Surrogate-model predictions

Compound  Symmetry  System  Method  Remark  Result
GaAs  -  sodium–vacancy defect pair (NaGa–VAs)  ML-DFT-HSE06  -  pair binding energy (EF = Ev + Eg/2, positive = bound) 1.65 eV
ferroelectric orthorhombic HfO₂  -  lutetium–titanium defect pair (LuHf–TiHf)  ML-DFT-HSE06  shallow levels aren't counted  trap level Et − Ev (+/0) 0.56 eV
4H-SiC  P63mc  N on C's site next to Te on C's site  surrogate DFT-HSE06  -  pair binding energy (neutral pair from neutral constituents, positive = bound) 0.52 eV
wurtzite GaN  P63mc  Ag on Ga's site next to interstitial Cl  ML-DFT-HSE06  shallow levels aren't counted  trap level Et − Ev (+/0) 0.48 eV
tetragonal ZrO₂  P4₂/nmc  indium–vacancy pair moving on the zirconium sublattice, charge state -5  estimated DFT-r2SCAN  -  migration barrier 2.75 eV
alpha-Al₂O₃  -  silver–lanthanum defect pair (AgAl–LaAl)  ML-estimated DFT-HSE06  -  pair binding energy (neutral pair from neutral constituents, positive = bound) 0.9 eV
Si  -  sodium–oxygen defect pair (Naᵢ–Oᵢ)  ML-predicted DFT-HSE06  -  pair binding energy (EF = Ev + Eg/2, positive = bound) 0.35 eV